At the ML-r2SCAN+rVV10 level, SrB2S4 [R-3c] shows a maximum phonon wavenumber of 962 1/cm.